Estimates only: a machine-learned model predicted what each named method would give, and no value below is a calculation or measurement. Some random noise has been added.

The value we adopt for the ML-HSE06 cumulative binding energy of the vacancy-dopant cluster As2S2V in Ge (Fd-3m) (remark: all defects neutral) is about 7.71 eV.
According to ML-HSE06, the pairing energy (isolated neutral defects minus neutral pair, positive if bound) for a complex of the Li-on-Si substitution and interstitial vanadium at nearest-neighbour separation in SiGe, ordered as zinc blende (the real alloy is random) equals 2.7 eV.
If you need the pairing energy (isolated neutral defects minus neutral pair, positive if bound) for SiGe (F-43m) with P substituting for Ge sitting right next to Co substituting for Ge, ML-HSE06 gives about 1.4 eV.
Note that the ML-HSE06 neutral-pair binding energy (positive when the pair is more stable than its separate neutral parts) for the nearest-neighbour configuration of vanadium occupying one Si site and Sc at a site normally held by Si in SiGe is 1.3 eV.
With ML-HSE06, the binding energy of the added interstitial for a single Hf interstitial added to the vacancy-centred B3V cluster in silicon (remark: all defects neutral) is 4.8 eV.
The ML-HSE06 data give the pair dissociation energy (energy needed to split the neutral pair into isolated neutral defects) for a single F interstitial as a nearest neighbour of a substitutional Ag atom in Si as 1.1 eV.
Based on ML-HSE06, the cumulative binding energy for a cluster of one Bi and one Se substituted next to a vacancy in Si (remark: all defects neutral) is estimated at 4.8 eV.
The ML-HSE06 functional places the pairwise binding energy for one C atom in an interstitial position with H on the Ge sublattice as its nearest neighbour in SiGe (F-43m) (remark: all defects neutral) at 3.72 eV.
Question: For an interstitial H atom in the first coordination shell of O on a host lattice site in Ge (Fd-3m) (remark: all defects neutral), what is the defect-defect binding energy in ML-HSE06? Answer: about 1.9 eV.
The ML-HSE06 number for the overall cluster binding energy (all species neutral, positive when more stable than the fully separated parts) of a single Te2GeV defect in silicon is about 6.26 eV.
Next is La substituting for Si in the first coordination shell of one H atom in an interstitial position in SiGe, where ML-HSE06 puts the binding energy (energy released when two neutral defects form a neutral pair) at about 2.10 eV.
Going by ML-HSE06, the association energy (energy released on pairing, with all species neutral) for the nearest-neighbour pair of Cr on the Ge sublattice and substitutional Cl in germanium should be 1.6 eV.
In this work, the defect-defect binding energy for Ge containing the Y_Ge substitutional defect and the Si_Ge substitutional defect as nearest neighbours (remark: all defects neutral) at the ML-HSE06 level is -0.12 eV.
With ML-HSE06, the neutral complex binding energy for a complex of Cl on the Si sublattice and the Nb-on-Si substitution at nearest-neighbour separation in Si is 2.27 eV.
This section concerns an interstitial Cl atom trapped by the vacancy-dopant cluster AlV in germanium (remark: all defects neutral), whose interstitial trapping energy in ML-HSE06 is 2.9 eV.
